These calculated values have been blurred a little, so none is exact

At the approximate HSE06 level, an extra, interstitial N atom paired with an extra, interstitial N atom in c-Si shows an equilibrium binding energy at the conduction band's bottom of 3.35 eV.
At the approximate HSE06 level, a nearest-neighbor pair of Ti in place of one Si atom and substitutional Cl on the C sublattice in 4H-SiC [P63mc] shows a complex binding energy with E_F at mid-gap of 1.01 eV.
At the approximate HSE06 level, one F atom in an interstitial position paired with the Ga vacancy at nearest-neighbour distance in wurtzite GaN (remark: v_Ga–F_i(0) can rearrange into a lower defect; v_Ga–F_i can rearrange into a lower defect; F_i can rearrange into a lower defect) shows a neutral complex dissociation energy of 3.09 eV.
At the approximate HSE06 level, O occupying one C site paired with the Ge-on-C substitution at nearest-neighbour distance in diamond shows a binding energy (positive if they attract) (between neutral defects) of 1.5 eV.
According to approximate HSE06, the nearest-neighbour pair of an extra H atom between lattice sites and a single P atom replacing Si in zinc-blende SiGe (an ordered alloy) (remark: P_Si(+1) can rearrange into a lower defect) has a complex binding energy, P_Si(+1) + H_i(-1) → P_Si–H_i(0) of 0.29 eV.
At the approximate HSE06 level, the Al_Ga-Fe_Ga complex in β-Ga2O3 shows a charge-neutral pair binding energy of -0.23 eV.
According to approximate HSE06, a vacant O site immediately neighbouring Y at a site normally held by Zr in ZrSiO4 [I41/amd] has a binding energy in the neutral charge state of 3.54 eV.
According to approximate HSE06, the B_Ga-In_Ga pair in zinc-blende GaAs has a E_B (neutral) of -0.02 eV.
According to approximate HSE06, the Mg_Si-O_i complex in β-Si3N4 [P63/m] (remark: Mg_Si–O_i can rearrange into a lower defect; the host may rearrange around O_i(-2)) has a binding energy for E_F pinned at mid-gap of -0.25 eV.
According to approximate HSE06, a nearest-neighbor pair of a V_O vacancy and Mg substituting for Cu in cuprite Cu2O (remark: Mg_Cu–v_O(0) has rearranged away from the named sites) has a binding energy for all-neutral constituents of 0.48 eV.
According to approximate HSE06, the 1NN complex of the Al monovacancy with the Hf-on-Al substitution in α-Al2O3 (remark: v_Al can rearrange into a lower defect) has a binding energy (attraction positive) for Hf_Al(+1) + v_Al(0) → Hf_Al–v_Al(+1) of 1.26 eV.
According to approximate HSE06, a complex of Al substituting for Ga and a vacant In site in crystalline InGaZnO4, with Ga and Zn ordered in rows (remark: Al_Ga–v_In can rearrange into a lower defect) has a binding energy (attraction positive) for Al_Ga(0) + v_In(-3) → Al_Ga–v_In(-3) of 0.05 eV.
At the approximate HSE06 level, the 1NN complex of one P atom in place of a host Te atom with P at a site normally held by Te in zinc-blende CdTe shows a binding energy of the complex formed via P_Te(-1) + P_Te(-1) → P_Te–P_Te(-2) of -0.39 eV.
According to approximate HSE06, a silicon atom occupying a scandium site next to an extra, interstitial hydrogen atom in cubic Sc2O3 [Ia-3] has a pair binding energy at total charge +2 of 0.43 eV.
According to approximate HSE06, a C_Si substitution paired with a Na atom at an interstitial site in α-quartz SiO2 (remark: C_Si–Na_i can rearrange into a lower defect) has a binding energy of the complex formed via C_Si(0) + Na_i(+1) → C_Si–Na_i(+1) of 0.35 eV.
According to approximate HSE06, a C atom occupying an O site next to Ga on the In site in bixbyite In2O3 has a Fermi-level-dependent binding energy at the conduction band's bottom of 1.28 eV.
At the approximate HSE06 level, F on O's site next to a vacancy of N in Si2N2O [Cmc21] (remark: F_O–v_N can rearrange into a lower defect; v_N(0) can rearrange into a lower defect; v_N can rearrange into a lower defect) shows a complex binding energy, F_O(-1) + v_N(0) → F_O–v_N(-1) of 1.5 eV.
According to approximate HSE06, Sc substituting for Al in the first coordination shell of a single Ti atom replacing Al in wurtzite AlN has a neutral-state association energy of -0.04 eV.
At the approximate HSE06 level, substitutional Si on the In sublattice beside O replacing a P atom in zinc-blende InP shows a binding energy (Fermi level at the conduction band's bottom) of 1.21 eV.
At the approximate HSE06 level, the C_N-Mg_B complex in cubic BN shows a charge-conserving binding energy for C_N(+1) + Mg_B(0) → C_N–Mg_B(+1) of 1.3 eV.
According to approximate HSE06, one H atom in an interstitial position and a single C atom replacing O on neighbouring sites in m-HfO2 has a binding energy (Fermi level at mid-gap) of 1.89 eV.
According to approximate HSE06, an aluminum atom occupying a zirconium site paired with gallium substituting for hafnium in Hf0.5Zr0.5O2 in hafnia's polar orthorhombic form, with Hf and Zr in alternate (001) planes has a binding energy of the complex formed via Al_Zr(-1) + Ga_Hf(-1) → Al_Zr–Ga_Hf(-2) of -0.34 eV.
At the approximate HSE06 level, a nearest-neighbor pair of an extra, interstitial H atom and Si at a La site in hexagonal La2O3 shows a binding energy of the -2 complex of 0.32 eV.
According to approximate HSE06, a nearest-neighbor pair of a Zn vacancy and substitutional Al on the Zn sublattice in zinc-blende ZnSe (remark: the host may rearrange around Al_Zn–v_Zn(+1)) has a charge-conserving binding energy for Al_Zn(+1) + v_Zn(0) → Al_Zn–v_Zn(+1) of 0.04 eV.
According to approximate HSE06, nitrogen on the selenium site paired with substitutional oxygen on the selenium sublattice in 2H-WSe2 has a binding energy (positive if they attract) (N_Se(0) + O_Se(0) → N_Se–O_Se(0)) of -0.16 eV.
At the approximate HSE06 level, the Bi_Ge-Sn_Ge pair in diamond-cubic Ge [Fd-3m] shows a defect-pair binding energy for Bi_Ge(+1) + Sn_Ge(0) → Bi_Ge–Sn_Ge(+1) of 0.1 eV.
At the approximate HSE06 level, P on S's site next to Se on S's site in bulk 2H-MoS2 (remark: P_S–Se_S(-1) has its parts in two layers) shows a binding energy evaluated at mid-gap of 0.3 eV.
According to approximate HSE06, Ca substituting for La next to N substituting for O in rhombohedral LaAlO3 (remark: the host may rearrange around Ca_La–N_O(0)) has a binding energy of the neutral pair of 1.59 eV.
At the approximate HSE06 level, a Nb_Ti substitution beside a fluorine atom occupying an oxygen site in anatase TiO2 [I41/amd] shows a binding energy for E_F pinned at the host's own trapped hole's level of -0.27 eV.
At the approximate HSE06 level, a single B atom replacing Be with a vacant Be site as its nearest neighbour in wurtzite BeO [P63mc] shows a binding energy of the +2 complex of -0.14 eV.